Estimated by a model fitted to DFT

When one As atom in place of a host Ca atom in the first coordination shell of the Ca monovacancy in CaF2 (space group Fm-3m) is calculated with ML-predicted HSE06 (remark: shallow levels aren't counted), the +2/+1 level, VBM-referenced is 0.83 eV.
We ran ML-HSE06 on substitutional Ca on the Hf site with the Ni_Hf substitutional defect as its nearest neighbour in monoclinic HfO2 (remark: shallow levels aren't counted) and found that its ε(-1/-2) referenced to the valence band edge is 1.59 eV.
We ran ML-estimated HSE06 on one I atom in place of a host O atom and the Ca-on-Ga substitution side by side in β-Ga2O3 (remark: shallow levels aren't counted) and found that its +1/0 level relative to the VBM is 1.13 eV.
We ran surrogate HSE06 on germanium substituting for silicon next to lithium replacing a silicon atom in Si2N2O (space group Cmc21) (remark: shallow levels aren't counted) and found that its -2/-3 charge-state transition energy above the VBM is 3.13 eV.